CdGa₂SiO₄ (space group P2₁3)
functional: ML-HSE
formation energy: -1.7 eV per atom

Na₂Cu₃O₄ (space group Immm)
functional: ML-r²SCAN
remark: without LO-TO splitting
highest zone-center phonon frequency: 586 cm⁻¹